Approximate values from a learned model for known or invented materials:

ML-r²SCAN run on SrPt4P6 (space group R-3) finished: total infrared absorption intensity = 2161 km/mol